A fitted model's guesses for real and hypothetical materials (not first-principles results)

We ran ML-r2SCAN+rVV10 with HSE06 band edges on a P_{i} center in monoclinic O1 Se1 Si1 (C2/m) (at the allowed chemical potentials that minimize its formation energy) (remark: further charges may be stable) and found that its formation energy for EF in the middle of the band gap is 3.03 eV.

When cubic In2 La5 Rh3 (I213) is calculated with ML-DFT (r2SCAN), the modulus of rigidity (G) is 17.4 GPa.

When cubic H8 Li6 Rh1 (Fm-3m) is calculated with ML-DFT (r2SCAN), the Drude plasma frequency is 3.30 eV.

We ran ML-hybrid DFT (HSE06) on trigonal Br1 Cr1 S1 (P-3m1) and found that its ion-clamped dielectric constant is 6.38.

We ran ML-r2SCAN+rVV10 on bilayer V2CS2 (remark: this method failed a lab check) and found that its energy per unit area required to separate the layers is 0.401 J m⁻².

When cubic Ca3 Pd1 Sr1 (Pm-3m) is calculated with ML-DFT (r2SCAN) (remark: without LO-TO splitting), the highest-frequency Γ mode without LO–TO splitting is 190 cm⁻¹.

When two-layer LaHBr2 is calculated with ML-r2SCAN+rVV10 (remark: this method failed a lab check), the energy per unit area required to separate the layers is 0.212 J m⁻².

We ran ML-DFT (r2SCAN) on the (10-1) surface of Cs3ReO5 (P21) and found that its E_vac − E_VBM is 3.63 eV.